Estimates for ideal, clean interfaces

Crystal & Method & W_sep [J/m2] \\
\hline
Ba5Ta4O15(0001) deposited on SrMg2As2(0001) & ML-r2SCAN+rVV10 & 0.73 \\